Output of a DFT surrogate for materials that may not exist.

Task: estimate the ML-r2SCAN meta-GGA result for TlAlV2O8 [C2/m, no. 12].
Answer: static dielectric constant 11.3

Task: estimate the ML-r2SCAN meta-GGA result for K2Hf(ClO3)6 [R-3].
Answer: static dielectric constant 6.9

Q: What does ML-r2SCAN meta-GGA give for AgTiVO5 [P2_1/m, no. 11]?
A: The static dielectric constant is 24.6.

Task: estimate the ML-r2SCANh result for AgCdAlTe3 [Cc, no. 9].
Answer: static dielectric constant 9.6

Task: estimate the ML-r2SCANh result for TlFeMo2O8 [P-3, no. 147].
Answer: static dielectric constant 12.8

Task: estimate the ML-r2SCAN+rVV10 and HSE06 result for Fe(F2NbO2)3 [R-3].
Answer: static dielectric constant 20.0

Task: estimate the ML-r2SCAN meta-GGA result for Ca2GaVO6 [P2_1/c, no. 14].
Answer: static dielectric constant 58.0

Task: estimate the ML-r2SCAN meta-GGA result for Pb2SnO4 [P4_2/mbc, no. 135].
Answer: static dielectric constant 12.5

Task: estimate the ML-r2SCAN meta-GGA result for Cu2ZnGeS4 [P2_1/c, no. 14].
Answer: static dielectric constant 10.1

Task: estimate the ML-r2SCAN meta-GGA result for ordered AgTlSe1.5S0.5 [C2, no. 5].
Answer: static dielectric constant 18.0

Q: What does ML-r2SCANh give for Mg2SiO4 [I-42d, no. 122]?
A: The static dielectric constant is 5.64.

Task: estimate the ML-r2SCAN meta-GGA result for Ca6Zn7Ag2Cl3F29 [P4/nbm, no. 125].
Answer: static dielectric constant 10.3

Q: What does ML-r2SCAN and r2SCAN+rVV10 give for Bi2CrSbS6 [P2_1/m, no. 11]?
A: The static dielectric constant is 41.7.

Q: What does ML-r2SCAN and r2SCAN+rVV10 give for BeIn7GaAs10 [Cm, no. 8]?
A: The static dielectric constant is 15.4.

Task: estimate the ML-r2SCAN meta-GGA result for AgZn2GaSe4 [I-42m, no. 121].
Answer: static dielectric constant 10.0

Q: What does ML-r2SCAN+U and HSE06 give for HfZrSn2O8 [P-1]?
A: The static dielectric constant is 16.7.

Q: What does ML-r2SCAN meta-GGA give for SrPrGaO4 [P4/nmm]?
A: The static dielectric constant is 20.5.

Q: What does ML-r2SCAN meta-GGA give for TeHf3O9 [Cc, no. 9]?
A: The static dielectric constant is 17.2.

Q: What does ML-r2SCAN and r2SCAN+rVV10 give for Sr6Al2P3N3 [Pna2_1, no. 33]?
A: The static dielectric constant is 15.8.

Task: estimate the ML-r2SCAN and r2SCAN+rVV10 result for ZnAs2F12 [P-1].
Answer: static dielectric constant 4.78

Task: estimate the ML-r2SCAN and r2SCAN+rVV10 result for ZnP2O2F8 [C2/m].
Answer: static dielectric constant 4.13

Task: estimate the ML-r2SCAN meta-GGA result for Sr2SnO4 [I4/mmm, no. 139].
Answer: static dielectric constant 24.9

Task: estimate the ML-r2SCAN+rVV10 and HSE06 result for Cs2NdCl5 [Pnma, no. 62].
Answer: static dielectric constant 6.6

Task: estimate the ML-r2SCAN+U and HSE06 result for BaMn10VP2O24 [C2/m, no. 12].
Answer: static dielectric constant 13.3